Machine-learning estimates, not calculations

Formula  Symmetry  System  Method  Result
diamond cubic Si  Fd-3m  interstitial Cu next to interstitial Fe  ML-predicted hybrid DFT (HSE06)  binding energy for Cu_{i}^+1 + Fe_{i}^0 -> (Cu_{i}-Fe_{i})^+1 (energy released on pairing) 0.31 eV
alpha-alumina  -  P–B complex (PO–BAl)  estimated hybrid DFT (HSE06)  binding energy for B_{Al}^0 + P_{O}^+3 -> (B_{Al}-P_{O})^+3 (energy released on pairing) 3.02 eV